Machine-learning estimates, not calculations

gold (100) on a diplatinum silicide (100) substrate by ML-r²SCAN+rVV10 -> work of separation 2.7 J/m²
Pt$_{2}$Te$_{3}$ (0001) on a Zr$_{3}$AlN (001) substrate by ML-r²SCAN+rVV10 -> work of separation 1.7 J/m²
zinc chromite (110) on a Bi$_{12}$GeO$_{20}$ (110) substrate by ML-r²SCAN+rVV10 -> work of separation 1.1 J/m²
yttrium phosphate (100) with a nickel (001) overlayer by ML-r²SCAN+rVV10 (remark: this method failed a lab check: a work of adhesion's change between two substrates) -> work of separation 1 J/m²